These calculated values have been blurred a little, so none is exact.

According to approximate HSE06, the binding energy (positive if they attract) (between neutral defects) for a F–Ca defect pair (F_O–Ca_Hf) in monoclinic HfO2 (remark: the host may rearrange around Ca_Hf(0)) equals 4.92 eV.
The approximate HSE06 value of the binding energy (positive if they attract) (between neutral defects) for C on O's site next to N on O's site in HfZrO4 (Pc, an ordered alloy) (remark: a level of C_O–N_O may be missing) is 2.8 eV.
The binding energy (positive if they attract) (between neutral defects) that approximate HSE06 assigns to a Te–Si defect pair (Te_Sb–Si_Sb) in zinc-blende GaSb is about 0.43 eV.
Q: What is the approximate HSE06 binding energy (positive if they attract) (between neutral defects) for a P–P defect pair (P_Si–P_Si) in 3C-SiC (F-43m)? A: about -0.7 eV.
With the approximate HSE06 functional, the binding energy (positive if they attract) (between neutral defects) for a H–Mg defect pair (H_i–Mg_B) in c-BN works out to about 5.0 eV.
Using approximate HSE06, we find that the binding energy (positive if they attract) (between neutral defects) for a H–Al defect pair (H_i–Al_Si) in alpha-quartz SiO2 is 5.99 eV.
For a complex of vanadium incorporated on the Si sublattice and As incorporated on the Si sublattice in 4H-SiC, we find the approximate HSE06 binding energy (positive if they attract) (between neutral defects) to be 2.4 eV.
With exchange and correlation described by approximate HSE06, the binding energy (positive if they attract) (between neutral defects) for Be on Ga's site next to Sn on Ga's site in wurtzite GaN (P63mc) is about 2.72 eV.
Approximate HSE06 predicts the binding energy (positive if they attract) (between neutral defects) for a Cu–Zr defect pair (Cu_i–Zr_Hf) in monoclinic HfO2 (P2_1/c) to be 1.24 eV.
We consider C on N's site next to C on N's site in wurtzite GaN (P63mc), for which the approximate HSE06 binding energy (positive if they attract) (between neutral defects) is 0.5 eV.
